{"formula": "Sr2MnO4", "sg": "I4_1/acd, no. 142", "case": "calculated at 300 K", "xc": "ML-r2SCAN", "four phonon percent of heat carrying phonons scattering": 8}
{"formula": "RbLaS2", "sg": "P63/mmc", "case": "at 300 K", "xc": "ML-r²SCAN+rVV10", "four phonon percent of heat carrying phonons scattering": 9}
{"formula": "Ag2WS4", "sg": "Pnma, no. 62", "case": "calculated at 300 K", "xc": "ML-r²SCAN+rVV10", "four phonon percent of heat carrying phonons scattering": 30}
{"formula": "Mg2MnV3PO11", "sg": "P-1", "case": "at 300 K", "xc": "ML-r²SCAN+U", "four phonon percent of heat carrying phonons scattering": 8}
{"formula": "MgMoO4", "sg": "P2/c, no. 13", "case": "calculated at 300 K", "xc": "ML-r²SCAN+U", "four phonon percent of heat carrying phonons scattering": 6}
{"formula": "CaAl4O7", "sg": "Pmn21", "case": "at 300 K", "xc": "ML-r2SCAN", "four phonon percent of heat carrying phonons scattering": 14}
{"formula": "ordered SiTe0.5Se1.5", "sg": "C2, no. 5", "case": "calculated at 300 K", "xc": "ML-r²SCAN+rVV10", "four phonon percent of heat carrying phonons scattering": 10}
{"formula": "La2Al4S9", "sg": "P-1, no. 2", "case": "calculated at 300 K", "xc": "ML-r2SCAN", "four phonon percent of heat carrying phonons scattering": 7}
{"formula": "Ca2OS", "sg": "Cm, no. 8", "case": "calculated at 300 K", "xc": "ML-r2SCAN", "four phonon percent of heat carrying phonons scattering": 9}
{"formula": "AgPdO(AsO4)", "sg": "P-1, no. 2", "case": "calculated at 300 K", "xc": "ML-r2SCAN", "four phonon percent of heat carrying phonons scattering": 15}
{"formula": "CsY2MnS6", "sg": "P2_1/m, no. 11", "case": "calculated at 300 K", "xc": "ML-r²SCAN+rVV10", "four phonon percent of heat carrying phonons scattering": 9}
{"formula": "CsRbBi2O4", "sg": "C2, no. 5", "case": "calculated at 300 K", "xc": "ML-r2SCAN", "four phonon percent of heat carrying phonons scattering": 17}